MgLa on GaAs(110); ML-r2SCAN; specific interfacial energy: -2.12 J/m2
interface between a-Ga₀.₆Y₀.₄O₁.₂₉N₀.₁₄ and GaN; ML-r2SCAN with hybrid band edges (remark: a learned potential made the glass; this method failed a lab check); conduction band offset (CBO, Ga₀.₆Y₀.₄O₁.₂₉N₀.₁₄ relative to GaN): 0.82 eV
iron diphosphide (FeP₂) in Pnnm, #58, Sb replacing P, under the most favorable growth conditions for the defect; ML-r2SCAN with HSE06 band edges (remark: further charges may be stable); energy of defect formation with the Fermi level at the gap centre: 1.42 eV
Pnna BiTaO₄(110)/P6₃/mmc GaS(0001) stack; ML-r2SCAN+rVV10 with HSE06 band edges; valence band offset ΔEv (positive if lower in GaS): -1.34 eV